Estimated by a model fitted to DFT

monoclinic ZrO$_2$ (space group No. 14), barium-zinc pair (BaZr–ZnZr)
functional: ML-DFT-HSE06
remark: shallow levels aren't counted
trap level E$_t$ − E$_v$ (2-/4-): 2.51 eV

4H-SiC (space group P63mc), Al on C's site next to Be on Si's site
functional: ML-estimated DFT-HSE06
complex binding energy (E$_F$ at the CBM, energy released on pairing): -0.67 eV

rutile TiO2 (space group P42/mnm), Ta on Ti's site next to interstitial Cr
functional: estimated DFT-HSE06
complex binding energy (E$_F$ at midgap, energy released on pairing): 0.02 eV

Si2N2O (space group Cmc21), Zr on Si's site next to interstitial F
functional: ML-DFT-HSE06
complex binding energy (($\mathrm{Zr_{Si}}$-$\mathrm{F_{i}}$)$^{1-}$ formed from $\mathrm{Zr_{Si}}^{0}$ + $\mathrm{F_{i}}^{1-}$, energy released on pairing): 1.04 eV

beta-Ga$_2$O$_3$ (space group No. 12), carbon-chlorine pair (CGa–ClO)
functional: estimated DFT-HSE06
complex binding energy (E$_F$ at midgap, energy released on pairing): 0.4 eV

Si, copper-selenium pair (CuSi–SeSi)
functional: surrogate DFT-HSE06
remark: shallow levels aren't counted
trap depth E$_c$ − E$_t$ (0/1-): 0.16 eV

ZnTe, germanium interstitial migration, neutral
functional: estimated DFT-HSE06
migration barrier: 0.59 eV

MgO, boron-magnesium pair ($\mathrm{B_{Mg}}$–$\mathrm{Mg_{i}}$)
functional: estimated DFT-HSE06
complex binding energy (neutral pair from neutral constituents, energy released on pairing): 3.79 eV

cubic Sc$_2$O$_3$, strontium-zinc pair (SrSc–ZnSc)
functional: ML-estimated DFT-HSE06
complex binding energy (neutral pair from neutral constituents, energy released on pairing): 1.12 eV

hafnon (HfSiO$_4$), niobium-tantalum pair (NbSi–TaSi)
functional: ML-predicted DFT-HSE06
complex binding energy (($\mathrm{Nb_{Si}}$-$\mathrm{Ta_{Si}}$)$^{4-}$ formed from $\mathrm{Nb_{Si}}^{1-}$ + $\mathrm{Ta_{Si}}^{3-}$, energy released on pairing): 0.14 eV

2H-WSe$_2$ (space group No. 194), rhenium-carbon pair ($\mathrm{Re_{W}}$–$\mathrm{C_{i}}$)
functional: surrogate DFT-HSE06
complex binding energy (($\mathrm{Re_{W}}$-$\mathrm{C_{i}}$)$^{0}$ formed from $\mathrm{Re_{W}}^{0}$ + $\mathrm{C_{i}}^{0}$, energy released on pairing): 0.77 eV

α-quartz SiO2 (space group P3221), Sr on Si's site next to interstitial O
functional: surrogate DFT-HSE06
complex binding energy (($\mathrm{Sr_{Si}}$-$\mathrm{O_{i}}$)$^{4-}$ formed from $\mathrm{Sr_{Si}}^{2-}$ + $\mathrm{O_{i}}^{2-}$, energy released on pairing): -1.62 eV

tetragonal GeO$_2$, chlorine-antimony pair (ClO–SbGe)
functional: surrogate DFT-HSE06
complex binding energy (($\mathrm{Cl_{O}}$-$\mathrm{Sb_{Ge}}$)$^{0}$ formed from $\mathrm{Cl_{O}}^{1+}$ + $\mathrm{Sb_{Ge}}^{1+}$ + 2 e⁻, energy released on pairing): -0.54 eV

bixbyite Y$_2$O$_3$, magnesium-zirconium pair (MgY–ZrY)
functional: ML-DFT-HSE06
remark: shallow levels aren't counted
trap level E$_t$ − E$_v$ (0/1-): 5.36 eV

2H-WS2 (space group P63/mmc), La on W's site next to interstitial H
functional: surrogate DFT-HSE06
complex binding energy (($\mathrm{La_{W}}$-$\mathrm{H_{i}}$)$^{1-}$ formed from $\mathrm{La_{W}}^{2-}$ + $\mathrm{H_{i}}^{1+}$, energy released on pairing): 1.64 eV

GaN, fluorine interstitial migration, +1 charge state
functional: surrogate DFT-HSE06
migration barrier: 2.31 eV